ML estimates (not first-principles results).

crystal & symmetry & system & theory & result \\
\hline
In$_2$Ga$_4$O$_9$(12$\bar{3}$2) slab & No. 165 & - & an ML model of the study of adsorption in HSE06+D4 (starting from r2SCAN's structures) & E$_{ads}$(H) from HSE06+D4 -0.61 eV \\
Ti4N5 & C2/m & (11-1) surface & ML-RPBE & RPBE adsorption energy of H -0.39 eV \\
Nb12N29 & C2/m & (001) surface & ML-r2SCAN meta-GGA & DFT-r2SCAN adsorption energy of atomic hydrogen -0.73 eV \\
YNi5Zn7 & Imm2 & (001) surface & an ML model of the study of adsorption in HSE06 (starting from r2SCAN+rVV10's structures) & O adsorption energy (HSE06) -0.97 eV \\
NiIrSe$_6$(001) slab & No. 2 & - & ML-RPBE & RPBE adsorption energy of H -0.04 eV \\
NiCu$_4$Se(112) slab & No. 129 & - & ML-r2SCAN meta-GGA & DFT-r2SCAN adsorption energy of atomic chlorine -1.22 eV \\
Cu$_2$AuBe$_2$(001) slab & No. 139 & - & ML-r2SCAN meta-GGA & DFT-r2SCAN CO adsorption energy -1.04 eV \\
Ca3MgSc4 & R-3m & (01-18) surface & an ML model of the study of adsorption in HSE06 (starting from r2SCAN's structures) & H adsorption energy (HSE06) -1.08 eV \\
Hf$_4$NbSn$_3$(110) slab & No. 140 & - & an ML model of the study of adsorption in HSE06+D4 (starting from r2SCAN+rVV10's structures) & E$_{ads}$(S) from HSE06+D4 -3.65 eV \\
SrIn2O2Se2 & Cccm & (011) surface & ML-RPBE & RPBE adsorption energy of O 2.03 eV \\
Ga12Se3S9N4 & Pmn21 & (120) surface & ML-r2SCAN meta-GGA & DFT-r2SCAN NH$_3$ adsorption energy -1.47 eV \\
Mn3Ge & P63/mmc & (10-10) surface & an ML model of the study of adsorption in HSE06 (starting from r2SCAN's structures) & HCOO adsorption energy (HSE06) -1.65 eV \\